Q: What does ML-r2SCAN+rVV10 give for Fm-3m Cu(110) on Fd-3m ZnAl2O4(110)?
A: The interfacial dipole energy is -0.29 eV.

Q: What does ML-r²SCAN give for TiPtMn2Ni4 (P4/mmm)?
A: The largest atom-resolved magnetic moment is 3.73 μ_B.